Estimates from a network trained on simulations for materials that may not exist (not simulated directly):

Q: What does ML-HSE06 + SOC give for the junction between InxGa1−xAs (x = 0.125) and GaAs1−xPx (x = 0.0625) on a (001) GaAs substrate (remark: this method failed a lab check)?
A: The valence band offset E_v(In0.125Ga0.875As) − E_v(GaAs0.9375P0.0625) is 0.08 eV.

Task: estimate the ML-DFT-HSE06 result for OTl2 in I4/m.
Answer: estimated energy gap 0.97 eV

Task: estimate the ML-DFT-r2SCAN result for CoFe2S4 in Fd-3m.
Answer: average linear thermal expansion coefficient at room temperature 10.5 ppm/K

Task: estimate the ML-DFT-r2SCAN result for F5KRu in P212121.
Answer: formation energy per atom -2.39 eV per atom

Task: estimate the ML-r²SCAN+rVV10 result for melt-quenched amorphous Al19Te32Se27S22 (at.%) (remark: a learned potential made the glass).
Answer: elastic modulus (E) 22.6 GPa

Task: estimate the ML-HSE06 + SOC result for the junction between AlAs and Si0.375Ge0.5Sn0.125 on a (110) GaAs substrate (remark: this method failed a lab check).
Answer: valence band offset E_v(AlAs) − E_v(Si0.375Ge0.5Sn0.125) -1.15 eV

Task: estimate the ML-DFT-r2SCAN result for melt-quenched amorphous Si0.73Al0.16Ti0.11O1.23N0.46 (remark: a learned potential made the glass).
Answer: ΔE_f -2.38 eV per atom

Task: estimate the ML-DFT-r2SCAN result for the (20-1) surface of Na3Ce2PuS6 in C2/m.
Answer: valence band maximum below the vacuum level 2.86 eV